# Values estimated by a neural network for possibly hypothetical materials

Crystal  Space group  Method  Reciprocal dispersive power
triclinic ordered CsKBa0.5Sr0.5Pa2O7  P-1, #2  ML-r2SCAN shifted to the HSE06 gap  37.8
triclinic Sn3TiO8  P-1, #2  ML-r2SCAN shifted to the HSE06 gap  28.1
orthorhombic KLuCl4  Pbcn, #60  ML-r2SCAN+rVV10 shifted to the HSE06 gap  44.1
BaAu2F8  I-4  ML-r2SCAN shifted to the HSE06 gap  45.4
orthorhombic ordered Ba0.75Ca0.25S  Cmmm, #65  ML-r2SCAN+rVV10 shifted to the HSE06 gap  14.2
trigonal Na3YV2O8  P-3m1, #164  ML-r2SCAN shifted to the HSE06 gap  27.8
FrP4N7  Pnma  ML-r2SCAN shifted to the HSE06 gap  44.8
cubic PoGa2S5  Fd-3m, #227  ML-r2SCAN+rVV10 shifted to the HSE06 gap  6.9
tetragonal Y2Ge3Se3N4  P-421m, #113  ML-r2SCAN shifted to the HSE06 gap  14.2
monoclinic Rb2NbF7  P21/c, #14  ML-r2SCAN shifted to the HSE06 gap  63
monoclinic Zr2N2Po  P21/m, #11  ML-r2SCAN+rVV10 shifted to the HSE06 gap  8.9
Na5PuO6  C2/m  ML-r2SCAN shifted to the HSE06 gap  13.0
Sr2Gd2SiGe3O13  C2/c  ML-r2SCAN shifted to the HSE06 gap  53.3
monoclinic C2H5AgN2O5  P21/c, #14  ML-r2SCAN+rVV10 shifted to the HSE06 gap  37.3
trigonal InGaMoO6  P321, #150  ML-r2SCAN shifted to the HSE06 gap  15.1
orthorhombic ordered PbHf0.6Ti0.4O3  Cmm2, #35  ML-r2SCAN shifted to the HSE06 gap  21.8
tetragonal Li2HI  P4/nmm, #129  ML-r2SCAN shifted to the HSE06 gap  25.0
orthorhombic TeSeO4  Ima2, #46  ML-r2SCAN shifted to the HSE06 gap  22.8
rhombohedral SbON  R-3, #148  ML-r2SCAN shifted to the HSE06 gap  16.7
C4H10ClNi  Pnma  ML-r2SCAN+rVV10 shifted to the HSE06 gap  45.3
monoclinic LiKHPO3  P21/m, #11  ML-r2SCAN shifted to the HSE06 gap with spin–orbit coupling  66
monoclinic C15H12FNb3O  P21, #4  ML-r2SCAN+rVV10 shifted to the HSE06 gap  10.0
Cs2TiWO6  R3  ML-r2SCAN shifted to the HSE06 gap  27.1
orthorhombic K2PbF4  Pbam, #55  ML-r2SCAN shifted to the HSE06 gap  41.6